Estimates, from a fitted model

# ML-estimated static dielectric constant; ML-estimated point of fusion [K]
Ba2MgSn2O7 (P-421m), 12.5 1827
RbCl0.82I0.18, 4.87 960
GdZrNbCO7, 20.7 1692
Y₂MnNiS₆, 17.7 1371
orthorhombic Cr₁.₈Mn₀.₂SiO₄ (Fddd, orthorhombic), 8.5 1746
K₀.₉Rb₀.₁Cl, 4.80 962
TaAlSiO₆, 12.6 1900
Eu₀.₉Ba₀.₁O, 26.5 2205
Mg₂GaRu₂F₁₅, 5.4 917
K₂Er₂O₂₇P₁₀, 6.3 1133
Cu₀.₀₆Ba₁.₉₄TbNbCe₀.₀₁₈O₆.₀₄, 35.9 2556
AsF3, 8.4 299
trigonal Sr₃CaNb₂O₉ (P-3m1, trigonal), 37.5 2239
trigonal Li₂Zr₀.₁H₆Pt₀.₉O₆ (P-3, trigonal), 8.5 771
Ga₂MnCoO₆, 14.1 1515
MgZrAs2O8, 10.2 1559
tetragonal NbTiAlO₆ (P4₂/mnm, tetragonal), 34.7 1901
Ce₄Gd₂FeCoO₁₂, 24.3 2037
Fe₀.₉₅Ga₀.₀₅O₃Pr, 27.6 1993
RbLa₆Te₃F₁₃, 14.4 1596
Cd₀.₉₇Zn₀.₀₃As₂, 17.1 893
K3LuTi2O8, 12.1 1595
Ba₃Ti₆GePb₄O₂₁, 144 1432
Bi(LaS₂)₃, 32.5 1698